Estimates from a network trained on simulations (not simulated directly).

formula & space group & system & theory & remark & (1+/0) thermodynamic transition level above the valence band edge [eV] \\
\hline
orthorhombic yttrium orthocobaltite & - & vanadium replacing cobalt & ML-r²SCAN with HSE06 band edges & further charges may be stable & 2.4 \\
Pm2O3 & Ia-3 & Mn on Pm's site & ML-r²SCAN with HSE06 band edges & further charges may be stable; 4f levels left out & 2.0 \\
Ba4Nb2WO12 & R3m, no. 160 & point defect Va_Nb & ML-r²SCAN with HSE06 band edges & further charges may be stable & 0.9 \\
Sr3InRhO6 & R-3c, no. 167 & point defect F_O & ML-HSE & further charges may be stable & 2.3 \\
Zn3In2S6 & R3, no. 146 & point defect In_Zn & ML-HSE & further charges may be stable & 2.5 \\
KZnBP2O8 & C2/c & O vacancy & ML-HSE & further charges may be stable & 2.3 \\
Bi2Ge2O7 & C2/c, no. 15 & point defect Ge_Bi & ML-r²SCAN with HSE06 band edges & further charges may be stable & 2.0 \\
SnGeS3 & P2_1/c, no. 14 & point defect Sn_Ge & ML-r²SCAN+rVV10 with HSE06 band edges & further charges may be stable & 0.1 \\
ordered Mg0.75Zn0.25O & P-43m, no. 215 & point defect Pd_Mg & ML-HSE & further charges may be stable & 1.7 \\
BaHfWN4 & P2_1/m, no. 11 & point defect N_Hf & ML-r²SCAN with HSE06 band edges & further charges may be stable & 1.3 \\
AgGa2PTe2 & I-4m2, no. 119 & point defect Ga_Ag & ML-HSE & further charges may be stable & 0.7 \\
BaSe3 & P-421m & Br on Se's site & ML-HSE & further charges may be stable & 0.8 \\
lanthanum oxide bromide & P4/nmm, no. 129 & point defect O_Br & ML-DD-RSH-CAM & further charges may be stable & 2.3 \\
AgZn2GaO4 & I-42m & interstitial H & ML-r²SCAN with HSE06 band edges & further charges may be stable & 1.6 \\
CaZn7O8 & P3m1, no. 156 & point defect O_i & ML-r²SCAN with HSE06 band edges & further charges may be stable & 0.8 \\
GeZnTeSe & R3m, no. 160 & point defect Sb_Ge & ML-r²SCAN+rVV10 with HSE06 band edges & further charges may be stable & 0.8 \\
Na2Si3P3 & C2/m, no. 12 & point defect Va_Si & ML-DD-RSH-CAM & further charges may be stable & 0.4 \\
SrGaIrO5 & C2/c, no. 15 & point defect La_Sr & ML-r²SCAN with HSE06 band edges & further charges may be stable & 1.4 \\
cadmium monosulfide & P6_3mc, no. 186 & point defect Cd_i & ML-r²SCAN+rVV10 with HSE06 band edges & further charges may be stable & 2.0 \\
TlGa5Te8 & I-4m2, no. 119 & point defect Zr_Ga & ML-HSE & further charges may be stable & 0.9 \\
germanium disulphide & P6_3/mmc, no. 194 & point defect Ge_S & ML-r²SCAN+rVV10 with HSE06 band edges & further charges may be stable & 1.0 \\
ordered Hg0.75Cd0.25S & I-42m, no. 121 & point defect H_i & ML-DD-RSH-CAM & further charges may be stable & 1.0 \\
tristrontium tungstate & P2_1/c, no. 14 & point defect Ho_Sr & ML-r²SCAN with HSE06 band edges & further charges may be stable; 4f levels left out & 3.9 \\
iron tetraphosphide & P2_1/c, no. 14 & point defect N_P & ML-HSE & further charges may be stable & 0.5 \\